Estimates, from a fitted model

For each compound: ML-estimated Debye temperature [K]; ML-estimated compression modulus [gigapascals]; ML-estimated total thermal conductivity [W/(m K)]
Ti0.94Nb0.154Sn0.0544Al0.8516, 480 118 11.9
Cs2Ni0.96Mn0.04Br4, 110 12.1 0.57
cubic Cs3In14Ga20 [Pm-3m], 200 41.4 20.1
lanthanum gallium garnet, 450 138 4.62
La2Al2Ni3, 250 79 9.4
hexagonal Gd2As3Rh [P-62c], 270 98 3.39
orthorhombic Si3Rh [Pnma], 480 145 16.0
LaPd3O4, 370 179 5.3
Zr3P3Ni4, 460 175 7.9
tetragonal Au2FeB2Rh5 [P4/mbm], 290 234 18.0
Ba0.23Sr0.77LaNiO4 [I4/mmm], 390 130 3.04
Ba2Cr3As3, 250 56 3.12
cubic TiFeSb [F-43m], 350 116 12.8
Ba0.9Sr0.1Ti3, 230 42.9 2.14
HfSb, 250 103 13.2
orthorhombic TiNaP [Pnma], 400 57 4.09
Mg2Fe6B4C7, 610 191 14.9
TiHf2In2, 250 104 8.7
Cu7Te3, 210 68 9.4
GaMnOCoPd, 290 139 8.3
Nd0.48Ho0.52, 170 37.8 10.3
Sc4Co2O, 350 115 2.71
LuBi0.23Ge1.77, 260 83 12.1
CaGeRu, 290 76 13.2
AsPW2O8, 310 53 3.49
Ga2Se3O12, 370 46.1 4.36
LaPt0.6Ge3.4, 290 96 15.0
cubic Pt3S [Pm-3n], 200 181 10.9
SbCrS, 290 59 3.69
Eu3Hg4, 140 36.8 12.2
SiTi2, 590 141 30.7
Hf2.47Ni2Sn0.53, 280 149 13.0